Surrogate-model predictions

compound & functional & remark & work of separation W$_{sep}$ [J/m²] \\
\hline
C2/m NbAs2(20-1) on I4/mmm Gd2BiO2(001) & estimated r²SCAN+rVV10 & - & 2.68 \\
I4/mmm CaO$_2$(001) with a P4$_3$2$_1$2 Y$_2$Ge$_2$O$_7$(001) overlayer & estimated r²SCAN+rVV10 & - & 1.05 \\
Pa$\bar{3}$ PdAs$_2$(110) with a Fm$\bar{3}$m Cu(110) overlayer & estimated r²SCAN+rVV10 & - & 2.25 \\
Fddd InOF(011) with a Fm$\bar{3}$m Co$_2$MnSn(110) overlayer & estimated r²SCAN+rVV10 & this method failed a lab check: work of separation & 1.34 \\
Pd(001) in contact with GeO$_2$(0001) (quartz structure) & estimated r²SCAN+rVV10 & this method failed a lab check: a work of adhesion's change between two substrates & 0.55 \\
Mo(110) in contact with Cu$_2$O(111) (cuprite structure) & estimated r²SCAN+rVV10 & this method failed a lab check: a work of adhesion's change between two substrates & 3.01 \\
P6$_3$/mmc Cr$_2$AlC(0001) with an Imm2 Cu$_2$GeTe$_3$(010) overlayer & estimated r²SCAN+rVV10 & - & 2.54 \\
I$\bar{4}$2m Cu$_2$WS$_4$(001) with a P4$_1$2$_1$2 MgAs$_4$(100) overlayer & estimated r²SCAN+rVV10 & - & 0.22 \\
Ce(001) on PtSi(210) (MnP structure) & estimated r²SCAN+rVV10 & this method has passed no lab check, and failed one on pairs that react & 3.33 \\
R$\bar{3}$m LiPb(10$\bar{1}$1) with a P6/mmm ZrB$_2$(10$\bar{1}$1) overlayer & estimated r²SCAN+rVV10 & - & 1.6 \\
Fm$\bar{3}$m LaP(100) with a Cmce LaOS(201) overlayer & estimated r²SCAN+rVV10 & - & 1.2 \\
P63/mmc MgMoN2(10-10) on F-43m GaAs(110) & estimated r²SCAN+rVV10 & - & 1.1 \\